Estimated by a model fitted to DFT

When niobium hopping via vacancies in GaAs (F-43m) (zinc-blende, on Ga's site, paired with a vacancy of Ga, charge -1) is calculated with ML-estimated r2SCAN, the activation energy for migration is 2.07 eV. When a H_i interstitial beside interstitial copper in rutile TiO2 (P42/mnm) is calculated with estimated HSE06, the binding energy of the 0 complex is 0.16 eV. When the +2 state of interstitially diffusing Si in CdTe (F-43m) (zinc-blende) is calculated with ML-predicted HSE06, the migration barrier is 0.75 eV. We ran estimated HSE06 on a single Be atom replacing In paired with Ca substituting for In at nearest-neighbour distance in CuAu-I ordered InGaAs2 (an ordered alloy) and found that its binding energy when E_F lies at the conduction band's bottom is -0.17 eV.